# Approximate values from a learned model for possibly hypothetical materials

When PbS₂O₅ (P2₁/c) is calculated with ML-r2SCAN shifted to the HSE06 gap, the direct absorption onset at α = 1 μm⁻¹ is 5.07 eV.
We ran ML-r2SCAN+U+rVV10 on Ga₂MnBr₄F₄ (C2/m) and found that its theoretical density is 3.93 g/cm^3.
We ran ML-r²SCAN on LuTbO₃ (Pnma) (at 300 K) and found that its lattice thermal conductivity κ_l in the c direction is 1.58 W/mK.
When amorphous Zr68Co32 at 1.885 g/cm³ is calculated with ML-r2SCAN+rVV10 (remark: a learned potential made the glass; the potential biases the coordination), the mean coordination number (MCN) is 10.0.